Predictions of a model fitted to DFT for possibly hypothetical materials (not simulated directly)

monoclinic yttrium oxyorthosilicate (Y2SiO5) in C2/c, no. 15, (001) face, from the bulk band edges; ML-HSE06; IP 6.6 eV